Estimates, from a fitted model

For each compound: ML-estimated electrical resistivity [μΩ cm]; ML-estimated Young's modulus [GPa]; ML-estimated Debye temperature [K]; ML-estimated thermal conductivity [W m⁻¹ K⁻¹]
Rh0.6W2.4Sb | 174, 190, 247, 7.0
YbCaGe [I4/mmm, tetragonal] | 139, 73, 242, 1.7
MgCo6Sb4 | 90, 170, 354, 8
AgTi7Ga2 | 109, 150, 375, 7.5
PrB2Te2Os | 143, 100, 239, 6.2
Si0.1Sn0.9 | 28.7, 57, 207, 27
ScAuGe0.3Sb0.7 [P6_3mc, hexagonal] | 76, 110, 249, 2.6
HfZrTaVC4 | 108, 450, 601, 15